Estimates, from a fitted model

For each compound: ML-estimated lattice constant c [nm]; ML-estimated formation enthalpy [eV/atom]; ML-estimated T_m [K]
SrK18O10 [P4/ncc] = 1.003 -1.39 1000
Ta2V3.37Si0.63 [P6_3/mmc] = 0.811 -0.26 2200
GdAl2Rh2 [I4/mmm] = 0.994 -0.92 1800
HfHg2 [P6_3/mmc] = 0.552 -0.19 1300
C5Br6 [I4_1/a] = 0.939 0.18 450
NbMn0.1Fe5.9Ge6 [P6/mmm] = 0.723 -0.20 1400
Ti4Sn2Au7 [R-3m] = 1.018 -0.41 1500
Ge0.26Sn0.74Sb2Te4 [R-3m] = 4.066 -0.20 820